{"formula": "La2Pd3", "sg": "C2/m", "xc": "ML-r2SCAN", "Young's modulus [GPa]": 58}